compound	space group	functional	surface formation energy [J m-2]
NiSr2O4 (121)	Pnma	ML-r²SCAN	0.75